Estimated by a model fitted to DFT

[ML-estimated HSE06] GaAs, interstitially diffusing Ta carrying total charge +3, zinc-blende: energy barrier for diffusion (excluding formation) = 1.87 eV
[ML-HSE06] 4H-SiC, Be_C-Cu_C pair (remark: shallow levels aren't counted): -2/-3 ionization level above the VBM = 2.49 eV
[ML-HSE06] m-ZrO2, single N atom replacing O and In on the Zr sublattice side by side (remark: shallow levels aren't counted): ε(+2/+1) − E_V = 1.82 eV
[ML-estimated HSE06] Hf0.5Zr0.5O2 in hafnia's polar orthorhombic form, with Hf and Zr in alternate (001) planes, complex of Sc on the Zr site and a missing Hf atom: neutral-state association energy = 0.74 eV
[estimated HSE06] wurtzite GaN, first-neighbour pair formed by Mn on the Ga sublattice and substitutional Y on the Ga site: binding energy associated with Mn_Ga(+1) + Y_Ga(0) → Mn_Ga–Y_Ga(+1) = 0.26 eV
[estimated HSE06] molybdenite (MoS2) in P63/mmc, Nb occupying one Mo site immediately neighbouring Mg at a site normally held by Mo: binding energy (positive if they attract) (Mg_Mo(-2) + Nb_Mo(-1) → Mg_Mo–Nb_Mo(-3)) = -0.93 eV
[ML-estimated HSE06] ferroelectric orthorhombic HfO2, complex of Si substituting for O and one Ta atom in place of a host Hf atom at nearest-neighbour separation (remark: shallow levels aren't counted): energy of the -3/-4 transition above the valence band top = 5.61 eV
[ML-predicted HSE06] HfSiO4 in I41/amd, La_Hf-N_O pair (remark: shallow levels aren't counted): ε(+1/0) above the valence band maximum = 1.53 eV
[estimated HSE06] alpha-quartz GeO2 in P3121, single Zr atom replacing Ge directly beside one Li atom in place of a host Ge atom (remark: shallow levels aren't counted): ε(-2/-3) above the valence band maximum = 3.67 eV
[ML-predicted HSE06] Si-I, Se substituting for Si directly beside the H interstitial: complex binding energy, Se_Si(+1) + H_i(-1) → Se_Si–H_i(0) = 1.42 eV
[surrogate HSE06] alpha-quartz SiO2 in P3221, Be on Si's site next to Sn on Si's site: fixed-charge binding energy for Be_Si(-2) + Sn_Si(0) → Be_Si–Sn_Si(-2) = 0.3 eV
[ML-HSE06] C in Fd-3m, extra, interstitial F atom beside O on the C site: Fermi-level-dependent binding energy at the valence band's top = 5.27 eV
[ML-predicted r2SCAN] AlN in P63mc, interstitially diffusing Co carrying total charge +3, wurtzite: migration barrier = 2.86 eV
[estimated HSE06] InGaZnO4 in P2/m, Ca at a site normally held by Ga paired with the Al_Ga substitutional defect at nearest-neighbour distance, an ordered alloy: binding energy of the pair in charge state -1 = 0.04 eV
[ML-predicted HSE06] bixbyite In2O3 in Ia-3, extra Co atom between lattice sites paired with the C_In substitutional defect at nearest-neighbour distance (remark: shallow levels aren't counted): transition level above valence band (+4/+3) = 0.77 eV
[ML-HSE06] bulk hexagonal BN, interstitial Fe atom paired with the Mn interstitial at nearest-neighbour distance: energy gain upon Fe_i(0) + Mn_i(+1) → Fe_i–Mn_i(+1) = 1.24 eV
[surrogate HSE06] AlAs in F-43m, Ge migration by the interstitial mechanism, zinc-blende, charge +2: diffusion barrier = 1.49 eV
[surrogate r2SCAN] GaP in F-43m, interstitial La [+3], zinc-blende: migration enthalpy = 1.81 eV
[ML-estimated r2SCAN] θ-Al2O3, mobile interstitial Re in charge state +2: migration barrier = 1.26 eV
[ML-predicted HSE06] cassiterite (SnO2), Al on Sn's site next to Hf on Sn's site: binding energy of the -1 complex = 0.07 eV
[surrogate r2SCAN] ZnO in P63mc, Ru(i) in the +1 charge state, wurtzite: migration energy = 0.93 eV
[ML-estimated HSE06] rock-salt MgO, Te_O-Cu_i pair: binding energy for E_F pinned at the conduction band's bottom = 0.89 eV
[ML-predicted HSE06] bixbyite Y2O3, substitutional Mg on the Y site as a nearest neighbour of the F interstitial: defect-pair binding energy for Mg_Y(0) + F_i(0) → Mg_Y–F_i(0) = 1.1 eV
[estimated HSE06] beta-Ga2O3 in C2/m, substitutional Sr on the Ga sublattice paired with substitutional Y on the Ga sublattice: binding energy in the neutral charge state = 0.1 eV